Estimated by a model fitted to DFT

With ML-r²SCAN+rVV10, we obtain for Im-3m W(100) on Ccce AuSn4(110) a W<sub>sep</sub> of 3.46 J m⁻². Calculations on I4/mmm Pt2Si(100) on P213 RuSi(110) with ML-r²SCAN+rVV10 (remark: this method failed a lab check: work of separation) yield a W<sub>sep</sub> of 3.22 J m⁻². With ML-r²SCAN+rVV10, we obtain for an α-Ti<sub>3</sub>SiC<sub>2</sub>(10-12)/stannite Cu<sub>2</sub>CdSnTe<sub>4</sub>(001) junction (remark: this method failed a lab check: work of separation) a W<sub>sep</sub> of 1.22 J m⁻². Calculations on a rock-salt KH(100)/cubic ZnSe(100) junction with ML-r²SCAN+rVV10 yield a W<sub>sep</sub> of 0.81 J m⁻². Calculations on a hexagonal Nb<sub>3</sub>S<sub>4</sub>(11-20)/cubic MgAu(100) junction with ML-r²SCAN+rVV10 yield a W<sub>sep</sub> of 1.37 J m⁻². With ML-r²SCAN+rVV10, we obtain for a hexagonal Pt<sub>2</sub>B(0001)/cubic Li<sub>2</sub>Se(111) junction (remark: this method failed a lab check: work of separation) a W<sub>sep</sub> of 0.92 J m⁻². With ML-r²SCAN+rVV10, we obtain for Fm-3m Co2MnSn(111) on Fd-3m LuRh2(100) a W<sub>sep</sub> of 4.15 J m⁻². With ML-r²SCAN+rVV10, we obtain for a C15 ScNi<sub>2</sub>(100)/fcc Rh(110) junction a W<sub>sep</sub> of 4.76 J m⁻². With ML-r²SCAN+rVV10, we obtain for a tetragonal NbP(101)/tetragonal Bi<sub>2</sub>O<sub>2</sub>Se(103) junction (remark: this method failed a lab check: work of separation) a W<sub>sep</sub> of 1.72 J m⁻². Calculations on a cubic FeRh(111)/rhombohedral MoB<sub>2</sub>(10-11) junction with ML-r²SCAN+rVV10 yield a W<sub>sep</sub> of 4.42 J m⁻². With ML-r²SCAN+rVV10, we obtain for a CsCl-type PrHg(110)/orthorhombic Ni<sub>3</sub>B(011) junction a W<sub>sep</sub> of 3.37 J m⁻². With ML-r²SCAN+rVV10, we obtain for an orthorhombic MoP<sub>2</sub>(010)/orthorhombic GdAlO<sub>3</sub>(001) junction (remark: this method failed a lab check: work of separation) a W<sub>sep</sub> of 0.66 J m⁻². With ML-r²SCAN+rVV10, we obtain for a Td-WTe<sub>2</sub>(001)/fcc Pt(110) junction a W<sub>sep</sub> of 1.7 J m⁻². With ML-r²SCAN+rVV10, we obtain for a rhombohedral Ti<sub>2</sub>O<sub>3</sub>(01-12)/fcc Ni(110) junction a W<sub>sep</sub> of 3.17 J m⁻². With ML-r²SCAN+rVV10, we obtain for an orthorhombic CaSc<sub>2</sub>O<sub>4</sub>(100)/SiC(111)B (F-43m) junction a W<sub>sep</sub> of 1.94 J m⁻². With ML-r²SCAN+rVV10, we obtain for an orthorhombic V<sub>3</sub>B<sub>4</sub>(001)/L12 ThRh<sub>3</sub>(110) junction a W<sub>sep</sub> of 5.43 J m⁻².